# Neural-network predictions for materials that may not exist

ML-DFT-r2SCAN run on C2 Fe5 Sn1 (013) surface (Immm) finished: surface energy = 1.45 J/m2
ML-r2SCAN with HSE06 band edges run on Cu3 S2 Tl1 (P-3m1), nitrogen at the sulfur position, in the growth that favours it most (remark: further charges may be stable) finished: formation energy with Fermi level in mid gap = 2.65 eV
ML-r2SCAN+rVV10 with HSE06 band edges run on HfTe2/single-layer GaTe (remark: this method failed a lab check) finished: electron barrier = 1.28 eV
an ML model of a dielectric-dependent hybrid + spin-orbit coupling run on interface of Bi0.5La0.5AlO3 with Ba0.5Pb0.5Hf0.25Ge0.75O3, pseudomorphic on NdGaO3(001) (remark: this method failed a lab check) finished: electron barrier from the first layer into the second = -0.70 eV
ML-PBEsol + spin-orbit coupling run on Co2 Sr1 (Fd-3m) finished: resistivity at 300 K = 43.8 μΩ cm
ML-r2SCAN+rVV10 with HSE06 band edges run on trigonal MgBr2(0001) deposited on rhombohedral KErTe2(10-14) (remark: 4f levels left out) finished: valence offset (film less substrate) = -3.54 eV
ML-DFT-r2SCAN run on Ag2 O3 Pd1 (C2/m) finished: mean lattice thermal conductivity with one isotope of each element at 300 K by the Boltzmann equation in r2SCAN = 3.3 W/(m K)
ML-DFT-r2SCAN run on B4 Sc1 V1 (P6/mmm) finished: plasma frequency = 4.00 eV
ML-r2SCAN+D4 run on Mg18GaFe3Ge8F48 (P-1) finished: predicted band gap = 0.79 eV
ML-r2SCAN+rVV10 with HSE06 band edges run on P63/mmc Ti(0001) on P3121 Te(10-10) (remark: this method failed a lab check) finished: electron barrier = 0.33 eV
ML-DFT-r2SCAN run on As4 Ni1 Pd3 V3 (R3) (remark: without LO-TO splitting) finished: highest zone-center phonon = 278 cm-1
ML-r2SCAN+U run on As2 Co2 O8 Ra1 (R-3) finished: predicted band gap = 2.91 eV